# Predictions of a model fitted to DFT for possibly hypothetical materials (not first-principles results)

We ran ML-r2SCAN+rVV10 shifted to the HSE06 gap on C11Li10N2O6 [P-1, #2] and found that its ideal solar cell efficiency η (thickness L = 0.5 μm, direct absorption) is 0.7 %.
When SrHfCl6 [P-43m, #215] is calculated with ML-r2SCAN+rVV10 shifted to the HSE06 gap, the ideal solar cell efficiency η (thickness L = 0.5 μm, direct absorption) is 0.0 %.